All results below come from a machine-learned surrogate that estimates what the named method would give; none is a calculation or measurement. Some random noise has been added.

Estimated binding energy (positive means attraction) for neutral pair from neutral constituents for Mn on Ge's site next to interstitial Nb in zinc-blende SiGe (F-43m, an ordered alloy) (surrogate HSE06): 2.71 eV.
We consider interstitial Fe next to Al substituting for Ge in zinc-blende Si<sub>0.5</sub>Ge<sub>0.5</sub> (F-43m, ordered mixed crystal), for which the surrogate HSE06 E<sub>bind</sub> for neutral defects (energy released on pairing) is 0.80 eV.
Turning to a pair made of a fluorine-for-germanium substitution and an interstitial tungsten atom in zinc-blende SiGe (F-43m, long-range-ordered alloy), the surrogate HSE06 association energy (neutral pair from neutral constituents, energy cost of separating the pair) amounts to 2.7 eV.
What does surrogate HSE06 give for the pairing energy (> 0 is attractive) for neutral defects of the Au_Ge-Sc_i complex in zinc-blende SiGe (F-43m, ordered arrangement of the alloy atoms)? 2.3 eV.
The total neutral-cluster binding energy obtained with surrogate HSE06 for the vacancy-centred SBe3V cluster in diamond cubic Si (Fd-3m) is about 7.26 eV.
When the Sr_{Ge}-Zr_{Ge} complex in Ge is treated with surrogate HSE06, the binding energy (neutral defects, isolated defects minus complex) is 2.5 eV.
The short answer is that the surrogate HSE06 association energy (positive = bound) for neutral defects for the As_Si–Nb_Ge center in zinc-blende Si0.5Ge0.5 (ordered mixed crystal) is about 1.5 eV.
In surrogate HSE06, the interstitial trapping energy associated with an extra Mn atom between lattice sites added to the ZnV cluster in diamond-cubic germanium (Fd-3m) (remark: all defects neutral) is about 3.3 eV.
Surrogate HSE06 binding energy (positive if they attract) (between neutral defects) for the selenium–palladium complex (Se_Ge–Pd_i) in zinc blende Si0.5Ge0.5 (ordered alloy structure): 0.8 eV.
The short answer is that the surrogate HSE06 binding energy (positive if bound) for neutral defects for interstitial Ta next to a substitutional Au dopant in diamond-cubic germanium is 1.9 eV.
With surrogate HSE06, the pairing energy (positive if bound) for neutral pair from neutral constituents for the Nb_Si–Y_Si complex in zinc blende Si0.5Ge0.5 (F-43m, No. 216, ordered alloy) is 1.1 eV.
Based on surrogate HSE06, the pairing energy (positive = bound) for neutral pair from neutral constituents for the (W(Ge) + Sr(Si)) complex in zinc-blende SiGe (an ordered alloy) is estimated at 2.2 eV.
Within surrogate HSE06, the incremental binding energy (separate cluster and interstitial minus the combined complex, all neutral) for the defect in diamond cubic Si made by adding the Co_i defect to a monovacancy with four Sn substituted in its first shell comes to 1.5 eV.
